Task: estimate the ML-HSE06 + SOC result for Si0.84375Ge0.15625/Ge on Ge(110) (remark: this method failed a lab check).
Answer: CBO (Ge relative to Si0.84375Ge0.15625) 0.37 eV

Q: What does ML-r²SCAN with HSE06 band edges give for the aluminum vacancy (V_Al) in InAlSb2 (P-4m2) (in the growth regime where the defect forms most readily) (remark: further charges may be stable)?
A: The defect formation energy E^f for a mid-gap Fermi level is 1.86 eV.

Q: What does ML-r²SCAN+rVV10 give for the VS2/ML ZrS3 junction?
A: The unrelaxed work of adhesion is 0.29 J/m^2.

Q: What does ML-HSE06 give for ZrTi4O10 (I41/a)?
A: The estimated energy band gap is 4.15 eV.

Task: estimate the ML-r²SCAN+rVV10 with HSE06 band edges result for TaB(001) (Cmcm)/HfSiO4(110) (I41/amd) (remark: this method failed a lab check).
Answer: ΦBn 2.13 eV

Task: estimate the ML-HSE06 result for mercury gallium selenide (101) (I-4) (from the bulk band edges).
Answer: IP 6.42 eV

Task: estimate the ML-r2SCAN result for amorphous Hf–Zr–Si–O–N (19.2 at.% Hf, 16.2 at.% Zr, 3.1 at.% Si, 30.8 at.% O and 30.8 at.% N) (remark: a learned potential made the glass).
Answer: static dielectric constant 25.5

Task: estimate the ML-r2SCAN result for the (001) surface of SrGa2AlGe (Imm2).
Answer: surface energy 0.68 J/m^2